1. 2L-Bi2Te3: ML-r2SCAN+rVV10 (remark: this method failed a lab check) reversible work of separation per unit interface area 0.301 J/m2
2. 2L-CaHI: ML-r2SCAN+rVV10 (remark: this method failed a lab check) reversible work of separation per unit interface area 0.229 J/m2
3. 2L-Bi2TeS2: ML-r2SCAN+rVV10 (remark: this method failed a lab check) reversible work of separation per unit interface area 0.278 J/m2
4. 2L-TlSiTe3: ML-r2SCAN+rVV10 (remark: this method failed a lab check) reversible work of separation per unit interface area 0.307 J/m2
5. bilayer NbRuSe4: ML-r2SCAN+rVV10 (remark: this method failed a lab check) reversible work of separation per unit interface area 0.371 J/m2
6. bilayer NbFeS4: ML-r2SCAN+rVV10 (remark: this method failed a lab check) reversible work of separation per unit interface area 0.353 J/m2
7. bilayer TaNi2Te3: ML-r2SCAN+rVV10 (remark: this method failed a lab check) reversible work of separation per unit interface area 0.354 J/m2
8. 2L-Mg(OH)2: ML-r2SCAN+rVV10 (remark: this method failed a lab check) reversible work of separation per unit interface area 0.553 J/m2
9. 2L-Au2Se3O10: ML-r2SCAN+rVV10 (remark: this method failed a lab check) reversible work of separation per unit interface area 0.396 J/m2
10. 2L-NbReTe4: ML-r2SCAN+rVV10 (remark: this method failed a lab check) reversible work of separation per unit interface area 0.347 J/m2
11. 2L-La5As2Br4: ML-r2SCAN+rVV10 (remark: this method failed a lab check) reversible work of separation per unit interface area 0.254 J/m2
12. 2L-Nb2Cl2O7F2: ML-r2SCAN+rVV10 (remark: this method failed a lab check) reversible work of separation per unit interface area 0.338 J/m2